Predictions of a model fitted to DFT for known or invented materials (not first-principles results)

MoNb₄Sr₇O₂₀ (P3m1); ML-r²SCAN shifted to the HSE06 gap; predicted E_onset − Eg: 0.28 eV
Ga₂SrSe₂O₂ (Cccm); ML-r²SCAN+rVV10 shifted to the HSE06 gap; predicted E_onset − Eg: 0.19 eV
Mg2PbO4 (Fd-3m); ML-r²SCAN shifted to the HSE06 gap; predicted E_onset − Eg: 0.05 eV
C₁₆H₁₃FO₂S (P-1); ML-r²SCAN+rVV10 shifted to the HSE06 gap; predicted E_onset − Eg: 0.04 eV
CrPaMnO₆ (C2/c); ML-r²SCAN+U shifted to the HSE06 gap; predicted E_onset − Eg: 0.13 eV
LaHoS2F2 (P4mm); ML-r²SCAN shifted to the HSE06 gap (remark: 4f levels left out); predicted E_onset − Eg: 0.62 eV
HgMgHoS₃ (C2/m); ML-r²SCAN+rVV10 shifted to the HSE06 gap (remark: 4f levels left out); predicted E_onset − Eg: 0.38 eV
DyK₃Si₂O₇ (P6₃/mcm); ML-r²SCAN shifted to the HSE06 gap (remark: 4f levels left out); predicted E_onset − Eg: 1.05 eV
Si₆H₁₆F₂N₂O₆SU (P-1); ML-r²SCAN+rVV10 shifted to the HSE06 gap; predicted E_onset − Eg: 0.17 eV
O14H14Cl2Sn (C2/c); ML-r²SCAN+rVV10 shifted to the HSE06 gap; predicted E_onset − Eg: 0.57 eV
HfRb₂S₄ (Pbca); ML-r²SCAN+rVV10 shifted to the HSE06 gap; predicted E_onset − Eg: 0.10 eV
V₂MgO₂F₆ (C2); ML-r²SCAN+U shifted to the HSE06 gap; predicted E_onset − Eg: 0.09 eV